According to ML-r2SCAN with hybrid band edges, a-La0.6Mg0.4O1.3 on a GaN substrate (remark: a learned potential made the glass; this method failed a lab check) has an electron barrier height of 1.56 eV.

At the ML-r2SCAN with hybrid band edges level, a-Ba0.5Zn0.5O0.73N0.18 on a GaN substrate (remark: a learned potential made the glass; this method failed a lab check) shows an electron barrier height of 0.23 eV.

At the ML-r2SCAN with hybrid band edges level, a-Nd2O3 on a monolayer WS2 substrate (remark: a learned potential made the glass; this method failed a lab check; 4f levels left out) shows an electron barrier height of 3.10 eV.

At the ML-r2SCAN with hybrid band edges level, a-Mg0.8Sr0.2O on a Ge substrate (remark: a learned potential made the glass; this method failed a lab check) shows an electron barrier height of 2.32 eV.

According to ML-r2SCAN with hybrid band edges, a-La0.6Hf0.4O1.46N0.16 on a GaP substrate (remark: a learned potential made the glass; this method failed a lab check) has an electron barrier height of 1.30 eV.

According to ML-r2SCAN with hybrid band edges, a-Ge2Sc2O7 on a monolayer WSe2 substrate (remark: a learned potential made the glass; this method failed a lab check) has an electron barrier height of 0.77 eV.

At the ML-r2SCAN with hybrid band edges level, a-Sc0.7Ge0.3O1.65 on a 4H-SiC substrate (remark: a learned potential made the glass; this method failed a lab check) shows an electron barrier height of 0.66 eV.

According to ML-r2SCAN with hybrid band edges, a-Lu0.6Hf0.4O1.24N0.31 on a GaN substrate (remark: a learned potential made the glass; this method failed a lab check) has an electron barrier height of 1.30 eV.

According to ML-r2SCAN with hybrid band edges, a-Ta0.6Sc0.4O2.1 on a monolayer WS2 substrate (remark: a learned potential made the glass; this method failed a lab check) has an electron barrier height of 1.19 eV.

At the ML-r2SCAN with hybrid band edges level, amorphous B0.9Sc0.1O1.5 on monolayer MoS2 (remark: a learned potential made the glass; this method failed a lab check) shows an electron barrier height of 3.44 eV.

According to ML-r2SCAN with hybrid band edges, amorphous Sc0.5Y0.5O1.09N0.27 on SiGe3 (remark: a learned potential made the glass; this method failed a lab check) has an electron barrier height of 1.92 eV.

At the ML-r2SCAN with hybrid band edges level, a-Zr0.7P0.3O1.84N0.2 on a GaN substrate (remark: a learned potential made the glass; this method failed a lab check) shows an electron barrier height of 1.91 eV.

According to ML-r2SCAN with hybrid band edges, amorphous Ta0.8Si0.2O2.4 on 4H-SiC (remark: a learned potential made the glass; this method failed a lab check) has an electron barrier height of 0.51 eV.

According to ML-r2SCAN with hybrid band edges, a-Nb0.9Al0.1O2.4 on a Si substrate (remark: a learned potential made the glass; this method failed a lab check) has an electron barrier height of 0.19 eV.

According to ML-r2SCAN with hybrid band edges, a-Ba0.6Sn0.4O1.4 on a 4H-SiC substrate (remark: a learned potential made the glass; this method failed a lab check) has an electron barrier height of -0.76 eV.

According to ML-r2SCAN with hybrid band edges, a-Si0.6Ba0.4O1.6 on a 4H-SiC substrate (remark: a learned potential made the glass; this method failed a lab check) has an electron barrier height of 1.75 eV.

According to ML-r2SCAN with hybrid band edges, a-Si0.6Hf0.4O1.45N0.36 on a Ge substrate (remark: a learned potential made the glass; this method failed a lab check) has an electron barrier height of 3.12 eV.

At the ML-r2SCAN with hybrid band edges level, a-Si0.7P0.3O2.15 on a Si substrate (remark: a learned potential made the glass; this method failed a lab check) shows an electron barrier height of 3.33 eV.

According to ML-r2SCAN with hybrid band edges, a-Tm0.7Hf0.3O1.2N0.3 on a GaN substrate (remark: a learned potential made the glass; this method failed a lab check; 4f levels left out) has an electron barrier height of 1.29 eV.

At the ML-r2SCAN with hybrid band edges level, amorphous Sb0.7Ta0.3O2.5 on monolayer WS2 (remark: a learned potential made the glass; this method failed a lab check) shows an electron barrier height of -0.56 eV.

At the ML-r2SCAN with hybrid band edges level, a-La0.8Hf0.2O1.37N0.15 on a GaN substrate (remark: a learned potential made the glass; this method failed a lab check) shows an electron barrier height of 1.49 eV.

At the ML-r2SCAN with hybrid band edges level, a-La0.7Er0.3O1.5 on a 4H-SiC substrate (remark: a learned potential made the glass; this method failed a lab check; 4f levels left out) shows an electron barrier height of 0.01 eV.

At the ML-r2SCAN with hybrid band edges level, a-Mg0.5Si0.5O0.91N0.39 on a GaN substrate (remark: a learned potential made the glass; this method failed a lab check) shows an electron barrier height of 2.33 eV.

At the ML-r2SCAN with hybrid band edges level, a-AlO1.09N0.27 on a Si substrate (remark: a learned potential made the glass; this method failed a lab check) shows an electron barrier height of 1.29 eV.

According to ML-r2SCAN with hybrid band edges, a-Ge0.8Ta0.2O2.1 on a GaN substrate (remark: a learned potential made the glass; this method failed a lab check) has an electron barrier height of 1.26 eV.

At the ML-r2SCAN with hybrid band edges level, amorphous In0.6Ti0.4O1.7 on InAlAs2 (remark: a learned potential made the glass; this method failed a lab check) shows an electron barrier height of -0.16 eV.

According to ML-r2SCAN with hybrid band edges, amorphous In0.8Si0.2O0.64N0.64 on InGaAs2 (remark: a learned potential made the glass; this method failed a lab check) has an electron barrier height of 0.03 eV.

At the ML-r2SCAN with hybrid band edges level, amorphous ZrO2 on SiGe3 (remark: a learned potential made the glass; this method failed a lab check) shows an electron barrier height of 1.76 eV.

At the ML-r2SCAN with hybrid band edges level, a-Si0.6Er0.4O1.8 on a 4H-SiC substrate (remark: a learned potential made the glass; this method failed a lab check; 4f levels left out) shows an electron barrier height of 1.83 eV.

At the ML-r2SCAN with hybrid band edges level, a-Si0.6Hf0.4O2 on a monolayer MoTe2 substrate (remark: a learned potential made the glass; this method failed a lab check) shows an electron barrier height of 2.03 eV.

According to ML-r2SCAN with hybrid band edges, a-B2O3 on a Ga2AsSb substrate (remark: a learned potential made the glass; this method failed a lab check) has an electron barrier height of 4.50 eV.

At the ML-r2SCAN with hybrid band edges level, a-Sr0.8Sn0.2O1.2 on a 3C-SiC substrate (remark: a learned potential made the glass; this method failed a lab check) shows an electron barrier height of 1.46 eV.